Estimates for ideal, clean interfaces

ML-estimated r2SCAN+rVV10 predicts that a film of PrHg(100) (Pm-3m) on Cr$_5$B$_3$(001) (I4/mcm) has a work per unit area to separate the interface into two free surfaces of 4 J/m^2.
ML-estimated r2SCAN+rVV10 predicts that a film of ZrNi$_3$(10-10) (P6$_3$/mmc) on Cd(10-10) (P6$_3$/mmc) has a work per unit area to separate the interface into two free surfaces of 2.8 J/m^2.
ML-estimated r2SCAN+rVV10 gives a film of LaRu$_2$(111) (Fd-3m) on PtS(112) (P4$_2$/mmc) (remark: this method failed a lab check: work of separation) a work per unit area to separate the interface into two free surfaces of 3 J/m^2.
ML-estimated r2SCAN+rVV10 gives Fm-3m NbC(100) on I4/mmm Pt2Si(112) a work per unit area to separate the interface into two free surfaces of 2 J/m^2.
ML-estimated r2SCAN+rVV10 gives Pm-3m YbIn(100) on F-43m InP(100) (remark: this method failed a lab check: work of separation) a work per unit area to separate the interface into two free surfaces of 2.4 J/m^2.
ML-estimated r2SCAN+rVV10 gives a film of WN(10-10) (P-6m2) on V(100) (Im-3m) a work per unit area to separate the interface into two free surfaces of 5.1 J/m^2.
ML-estimated r2SCAN+rVV10 gives P63mc CdS(0001)B on F-43m AlAs(111)A a work per unit area to separate the interface into two free surfaces of 2 J/m^2.
ML-estimated r2SCAN+rVV10 predicts that a film of Rh(111) (Fm-3m) on YP(100) (Fm-3m) has a work per unit area to separate the interface into two free surfaces of 2.9 J/m^2.
ML-estimated r2SCAN+rVV10 predicts that a film of NbTe$_4$(110) (P4/mcc) on ZnS(110) (F-43m) (remark: this method failed a lab check: work of separation) has a work per unit area to separate the interface into two free surfaces of 0.2 J/m^2.
ML-estimated r2SCAN+rVV10 predicts that Sr(001) on Hf-terminated HfB$_2$(0001) (remark: this method has passed no lab check, and failed one on pairs that react) has a reversible work per unit area to separate the interface into two free surfaces of 1.7 J/m^2.
ML-estimated r2SCAN+rVV10 gives a film of Pd$_2$B(010) (Pnnm) on Ti$_2$N(110) (P4$_2$/mnm) a work per unit area to separate the interface into two free surfaces of 4.4 J/m^2.
ML-estimated r2SCAN+rVV10 gives Bi(0001) on LaPO4(010) (monazite structure) (remark: this method failed a lab check: a work of adhesion's change between two substrates) a reversible work per unit area to separate the interface into two free surfaces of 0.3 J/m^2.
ML-estimated r2SCAN+rVV10 predicts that a film of Zr$_2$N$_2$S(0001) (P6$_3$/mmc) on BN(110) (F-43m) has a work per unit area to separate the interface into two free surfaces of 1.2 J/m^2.
ML-estimated r2SCAN+rVV10 gives a film of CdSe(100) (F-43m) on NaTmS$_2$(10-14) (R-3m) a work per unit area to separate the interface into two free surfaces of 0.5 J/m^2.
ML-estimated r2SCAN+rVV10 predicts that I41/amd Sn(110) on Cmc21 MoP2(021) has a work per unit area to separate the interface into two free surfaces of 1.7 J/m^2.
ML-estimated r2SCAN+rVV10 gives a film of B$_6$O(0001) (R-3m) on La$_4$Ti$_3$O$_{12}$(0001) (R-3) a work per unit area to separate the interface into two free surfaces of 2.2 J/m^2.